# Output of a DFT surrogate for possibly hypothetical materials (not calculations)

When RuAgF₆ [F4̄3m] is calculated with ML-r2SCAN and HSE06, the static dielectric constant ε_0 is 5.07.

When Sn₄In₇Cd₄NiAs₁₆ [I4̄] is calculated with ML-DFT-HSE06, the estimated energy gap is 0.00 eV.

We ran ML-HSE06 + spin-orbit coupling on the Al₀.₉₃₇₅Ga₀.₀₆₂₅As₀.₉₃₇₅Sb₀.₀₆₂₅/Si₁₋ₓGeₓ (x = 0.90625) interface on a (001) Ge substrate (remark: this method failed a lab check) and found that its conduction band offset ΔE_c (positive if lower in Al₀.₉₃₇₅Ga₀.₀₆₂₅As₀.₉₃₇₅Sb₀.₀₆₂₅) is 0.00 eV.

We ran ML-DFT-HSE06 on CuY₆As₂S₁₄ [P1] and found that its estimated energy gap is 1.05 eV.